Co₅Eu₃O₁₂ (space group I4̄3m, #217) was studied in ML-HSE06 hybrid DFT, where its predicted band gap equals 2.52 eV.
the interface between ScSe and Ge(111) was studied in ML-r2SCAN meta-GGA, where its interfacial energy equals 0.23 J/m².
C11H11SrO5Mg (space group P21) was studied in ML-r2SCAN+rVV10, where its hole effective mass mp* equals 10.9 m_0.
Within ML-r2SCAN and r2SCAN+rVV10, SnGe₇Te₈ (space group R3m, #160) is found to have an ε_inf of 31.7.